A fitted model's guesses for real and hypothetical materials

[an ML model of the study of adsorption in HSE06+D4 (starting from r2SCAN's structures)] CuMoO4 (Cmmm), (100) surface: S* adsorption energy ΔE_ads (hybrid DFT, HSE06+D4) = 0.8 eV
[ML-RPBE] CaCu2SiTe3S (Cm), (010) facet: ΔE_H (RPBE) = 0.6 eV
[ML-RPBE] Ge3O4 (I4/mmm), (100) facet: ΔE_H (RPBE) = 0.7 eV
[ML-RPBE] Ru5Co4 (I4/mmm), (110) facet: ΔE_H (RPBE) = -0.5 eV
[ML-RPBE] Ni5Rh4Ir (Imm2), (011) facet: ΔE_O (RPBE) = 0.3 eV
[ML-RPBE] Nb13Cu6S23 (P3m1), (0001) facet: ΔE_H (RPBE) = -0.1 eV
[ML-RPBE] Ti6In2N (P4/mmm), (110) facet: ΔE_ads(CO) at the RPBE level = -2.9 eV
[ML-r²SCAN] MnFe5Ge3 (P-31m), (0001) surface: ΔE_ads(COOH) at the r²SCAN level = -1.1 eV
[ML-RPBE] Y3VCo8 (R-3m), (02-21) surface: ΔE_N (RPBE) = -1.8 eV
[ML-RPBE] LiCaPb (P-6m2), (21-31) facet: ΔE_ads(OH) at the RPBE level = -1.7 eV
[an ML model of the study of adsorption in HSE06 (starting from r2SCAN's structures)] KSr2Ti2OsO9 (P-3m1), (0001) facet: HSE06 adsorption energy of CO = -0.7 eV
[ML-r²SCAN] Sr8AgZn2 (Cm), (010) surface: r²SCAN ΔE_ads(H) = -0.8 eV
[ML-RPBE] Ti2Sb7MgAs6S2 (P-1), (001) facet: ΔE_O (RPBE) = 0.6 eV
[ML-r²SCAN] Nb2CP (P63/mmc), (10-10) surface: r²SCAN ΔE_ads(H) = -0.3 eV
[ML-RPBE] Au9Ga4 (P-43m), (110) surface: ΔE_H (RPBE) = 0.1 eV
[an ML model of the study of adsorption in HSE06+D4 (starting from r2SCAN+rVV10's structures)] CoNiPd2 (P-6m2), (10-10) surface: S* adsorption energy ΔE_ads (hybrid DFT, HSE06+D4) = -1.9 eV